Values estimated by a neural network (not first-principles results).

When Hf6U2Cu12Pd3Rh (space group R-3m) is calculated with ML-r²SCAN, the spin polarization of the density of states at the Fermi level is 13 %. We ran ML-r2SCAN with spin–orbit coupling on RbInSi2O6 (space group C2/c) and found that its r2SCAN band gap with spin-orbit coupling is 4.34 eV. When Sc2ZrNbN (space group P4/mmm) is calculated with ML-r²SCAN, the σ_abs/V for a small spherical nanoparticle in water at λ = 400–700 nm is 16.0 μm²/μm³. When CaAg2Sn (space group Fm-3m) is calculated with ML-r²SCAN, the second-order elastic constant C11 is 75 GPa.